Machine-learning estimates, not calculations

Im-3m V(110) on Fd-3m NdMg2(100) by ML-r2SCAN+rVV10 → work of separation 2.8 J/m²
Cmcm YSi(010) on Pm-3m YbIn(110) by ML-r2SCAN+rVV10 → work of separation 1.8 J/m²
tetragonal TaO$_2$(100)/trigonal Ti$_2$O(10$\bar{1}$0) junction by ML-r2SCAN+rVV10 → work of separation 4.6 J/m²
rock-salt HgPo(100)/rutile RuO$_2$(101) junction by ML-r2SCAN+rVV10 → work of separation 0.9 J/m²
orthorhombic Ti$_3$B$_4$(001)/hexagonal SrPd$_5$(11$\bar{2}$1) junction by ML-r2SCAN+rVV10 → work of separation 4 J/m²
Cmcm HfSi2(010) on P63/mcm Ti5Si3(10-10) by ML-r2SCAN+rVV10 → work of separation 4.5 J/m²
hexagonal LiPd(10$\bar{1}$1)/β-TeO$_3$(01$\bar{1}$2) junction by ML-r2SCAN+rVV10 (remark: this method failed a lab check: work of separation) → work of separation 4 J/m²
bcc V(110)/tetragonal LaOCl(001) junction by ML-r2SCAN+rVV10 (remark: this method failed a lab check: work of separation) → work of separation 0.9 J/m²